Surrogate-model predictions

We ran ML-r2SCAN+rVV10 on a Nb₃B₄(001) [Immm]/nickel diantimonide (010) [Pnnm] stack and found that its ideal work of separation (W_sep) is 2.71 J/m². When a Pt₂B(101̄0) [P6₃/mmc]/strontium sulfide (100) [Fm3̄m] stack is calculated with ML-r2SCAN+rVV10 (remark: this method failed a lab check: work of separation), the ideal work of separation (W_sep) is 1.06 J/m². When Pm-3m YPt3(110) on I41/amd Sn(110) is calculated with ML-r2SCAN+rVV10, the ideal work of separation (W_sep) is 3.37 J/m². When an yttrium disilicide (001) [I4₁/amd]/Pt₅Se₄(001) [P2₁/c] stack is calculated with ML-r2SCAN+rVV10, the ideal work of separation (W_sep) is 1.67 J/m². We ran ML-r2SCAN+rVV10 on an Ir₃Si₄(100) [Pnma]/NbGa₃(101) [I4/mmm] stack and found that its ideal work of separation (W_sep) is 3.17 J/m². When an iron rhodium (100) [Pm3̄m]/Pd₁₃Te₃(100) [Fd3̄m] stack is calculated with ML-r2SCAN+rVV10, the ideal work of separation (W_sep) is 3.85 J/m². When a copper(II) sulfide (0001) [P6₃/mmc]/magnesium bromide (0001) [P3̄m1] stack is calculated with ML-r2SCAN+rVV10 (remark: this method failed a lab check: work of separation), the ideal work of separation (W_sep) is 0.34 J/m². We ran ML-r2SCAN+rVV10 on Pt₃Sn(111) bonded to sodium tantalate (120) (remark: this method failed a lab check: a work of adhesion's change between two substrates) and found that its separation work is 0.91 J/m².